Surrogate-model predictions

ML-estimated r2SCAN run on β-Ga2O3, 0 state of mobile interstitial Zn finished: diffusion barrier = 0.43 eV